compound, symmetry, case, method, result
orthorhombic As3CaV, Pbcm, -, ML-r2SCAN+rVV10, formation enthalpy -0.76 eV per atom
tetragonal Cu2HgSi2Te8Zn2, P-4, temperature: 300, ML-r2SCAN, "average LTC at room temperature excluding isotope scattering, from r2SCAN Boltzmann transport calculations 2.38 W/mK"